A fitted model's guesses for possibly hypothetical materials:

| compound | symmetry | functional | remark | slope of Eg versus pressure [meV/GPa] |
|---|---|---|---|---|
| BaCa₂S₃ (barium calcium sulfide) | P3̄m1 | ML-r2SCAN+rVV10 | - | -40 |
| CuMnGeO4 | Pnma | ML-r2SCAN+U | - | -7 |
| CuGaAl2O5 | P21/m | ML-r²SCAN | - | 31 |
| KYb(GaH₄)₄ | P2₁ | ML-r²SCAN | - | -16 |
| Co₃Cr₃Sn₂O₁₆ (cobalt chromium tin oxide) | Cm | ML-r2SCAN+U | - | -6 |
| CsTi2As2O | I4/mcm | ML-r2SCAN+U | - | -10 |
| orthorhombic ErVO₃ | - | ML-r2SCAN+U | 4f levels left out | -8 |
| Li₂(NH₃)₂AsH | P1 | ML-r²SCAN | - | 96 |
| Ca₃CO₅ | R3m | ML-r²SCAN | - | 20 |
| GeOBr₂ | Immm | ML-r2SCAN+U+rVV10 | - | -51 |
| CaMn(SeO₃)₂ | P2₁/c | ML-r2SCAN+U | - | -55 |
| GeAsS₃ | R3̄ | ML-r2SCAN+rVV10 | - | -165 |
| MoIrW₆O₁₆ (molybdenum iridium tungsten oxide) | R3̄m | ML-r2SCAN+U+rVV10 | - | -4 |
| Sr₂ScYO₆ (strontium scandium yttrium oxide) | C2/m | ML-r2SCAN+U | - | 8 |
| Ba₂Ti₂MnO₇ (barium titanium manganese oxide) | P1̄ | ML-r2SCAN+U | - | -43 |
| La₃Y₂NbAs₂SO₁₈ | Cc | ML-r²SCAN | - | 11 |
| C₁₃H₁₂O₅ | P2₁ | ML-r2SCAN+rVV10 | - | -108 |
| NaCu₃I₂ (sodium copper iodide) | C2/m | ML-r²SCAN | - | 61 |
| Sr₂Ca(BO₃)₂ | C2/m | ML-r²SCAN | - | 39 |
| rhodium bromide (RhBr₃) | R3̄ | ML-r2SCAN+U+rVV10 | - | -29 |
| C₁₂H₁₂F₄O₈Sr | P1̄ | ML-r2SCAN+rVV10 | - | -68 |
| NaInGeO₄ | Pnma | ML-r²SCAN | - | 46 |
| Tl₂ZrO₃ (thallium zirconium oxide) | Cmcm | ML-r²SCAN | - | -79 |
| CuNd₂OsO₆ (copper neodymium osmium oxide) | P2₁/c | ML-r²SCAN | 4f levels left out | -6 |
| BaAg2O2 | I41/amd | ML-r²SCAN | - | -2 |
| pentasodium aluminate (Na₅AlO₄) | Pmmn | ML-r²SCAN | - | 64 |
| Sm₂SnO₂Te₃ | Pnma | ML-r²SCAN | 4f levels left out | -4 |
| KLaH₁₉C₁₂O₇ | P1̄ | ML-r2SCAN+rVV10 | - | -37 |
| lithium cesium chromate (CsLiCrO₄) | P3̄m1 | ML-r²SCAN | - | 6 |
| Mg₅BTe₂PSe₇ | P1 | ML-r2SCAN+rVV10 | - | -53 |
| Cs₂NaTiF₆ (cesium sodium titanium fluoride) | Immm | ML-r2SCAN+U | - | -8 |